Properties predicted by machine learning for real and hypothetical materials (not simulated directly).

When GaGe6S8 (R-3, rhombohedral) is calculated with ML-r2SCAN+rVV10, the reflectivity (450 nm) is 34.7 %.
When Pt3Sc2N2 (C2/m, monoclinic) is calculated with ML-r2SCAN, the reflectivity (450 nm) is 42.5 %.
We ran ML-r2SCAN on SnSc2C (R-3m, rhombohedral) and found that its reflectivity (450 nm) is 45.3 %.
We ran ML-r2SCAN on BaAg6Sn2 (P4/mmm) and found that its reflectivity (450 nm) is 59.4 %.
When AlNiPd2 (I4/mmm, tetragonal) is calculated with ML-r2SCAN, the reflectivity (450 nm) is 57.9 %.
When Lu7Al8InGa7B (P-4m2) is calculated with ML-r2SCAN, the reflectivity (450 nm) is 61.2 %.
When Ni4ScSi2 (P42/mnm, tetragonal) is calculated with ML-r2SCAN, the reflectivity (450 nm) is 48.5 %.
When Nd2Zn5Ge (P-4m2) is calculated with ML-r2SCAN, the reflectivity (450 nm) is 52.6 %.
When Cu12Ni4Mo3Pd6Pt2 (P42/mmc) is calculated with ML-r2SCAN, the reflectivity (450 nm) is 62.4 %.
When GaCuY (P63/mmc, hexagonal) is calculated with ML-r2SCAN, the reflectivity (450 nm) is 34.5 %.
When CuPdNi2Sc4 (R-3m, rhombohedral) is calculated with ML-r2SCAN, the reflectivity (450 nm) is 33.9 %.
When Ga3ZnRu2Ca3 (P21/m, monoclinic) is calculated with ML-r2SCAN, the reflectivity (450 nm) is 50.7 %.
When Hf4MgSm5 (P4/mmm, tetragonal) is calculated with ML-r2SCAN, the reflectivity (450 nm) is 53.8 %.
When Ca2Ir2Ge3Mg (Cm) is calculated with ML-r2SCAN, the reflectivity (450 nm) is 41.6 %.
When Y2MnPt9 (P4/mmm) is calculated with ML-r2SCAN, the reflectivity (450 nm) is 59.6 %.
When Cu4Sr2Ge3Sb (P-4m2, tetragonal) is calculated with ML-r2SCAN, the reflectivity (450 nm) is 34.2 %.
We ran ML-r2SCAN on Rh3Pd2Ni5Zr10 (P-6, hexagonal) and found that its reflectivity (450 nm) is 49.4 %.
We ran ML-r2SCAN on Pt2Mo6YSe9 (Pn-3m, cubic) and found that its reflectivity (450 nm) is 43.8 %.
We ran ML-r2SCAN on Bi2Gd3Sb4 (F-43m, cubic) and found that its reflectivity (450 nm) is 50.5 %.
We ran ML-r2SCAN on TiRh3La2Ge4 (P-4m2, tetragonal) and found that its reflectivity (450 nm) is 44.6 %.
We ran ML-r2SCAN on Al5Pd3Ba2 (Ibam, orthorhombic) and found that its reflectivity (450 nm) is 45.4 %.
We ran ML-r2SCAN on MoTaTi (Cmcm, orthorhombic) and found that its reflectivity (450 nm) is 53.4 %.
We ran ML-r2SCAN on CuLaSb (P42/mcm, tetragonal) and found that its reflectivity (450 nm) is 42.4 %.
When Ir2LuB2 (Fddd, orthorhombic) is calculated with ML-r2SCAN, the reflectivity (450 nm) is 41.6 %.